Estimates, from a fitted model

# ML-estimated formation enthalpy [eV/atom]; ML-estimated volume per atom [Å³ per atom]; ML-estimated thermal conductivity [W/(m K)]
Li2Ni | -0.02 13.75 72
Cs2CuBr0.47Cl3.53 | -1.68 32.7 0.64
AsN | 0.16 15.14 19.2
Sr2Mo2Se5S | -1.25 23.3 1.25
KClF2 | -1.78 18.89 1.07
SmTeCl | -2.06 27.1 1.38
Y17Ga4 | -0.35 29.1 3.97
CeSn | -0.82 30.5 5.2
La2Sm4C12I6O21 | -1.92 19.88 2.15
SrFeAs2HO8 | -1.86 12.52 2.44
SrSi4O9 (C2) | -3.20 11.86 2.47
Ag3AlS2 | -0.49 19.48 0.53
LaP4 | -0.79 21.6 2.90
Rb2PdBr4 | -1.41 37.0 0.95
FI (Fm-3m) | -0.84 25.3 1.29
Mo2P3 | -0.61 14.92 17.1
Li13Ge4 | -0.36 15.87 7.6
Ba2Ni2NF5 | -2.64 14.80 2.19
InCl2 | -1.19 29.2 1.24
SbBr5 | -0.47 36.6 0.79
AgBiH2CS5 | -0.13 18.72 0.60
K6SmAlS3O15 | -2.41 15.03 1.09
AlPMo | -0.63 14.37 11.0
Nb2Ga | -0.27 16.87 15.8
V2Au5 | -0.06 16.09 12.3
Li2SO3 | -2.01 11.40 2.47
Eu3GeSe14As3 | -0.78 27.1 0.91
ScK | 0.11 44.7 33.4
Ni2PHO5 (Pnnm) | -1.79 10.14 4.19
V5Sn (Cmmm) | -0.11 14.63 5.3
AsMg (Pm-3m) | -0.58 21.6 2.53
V4SiTe4Se4 | -0.65 22.8 1.22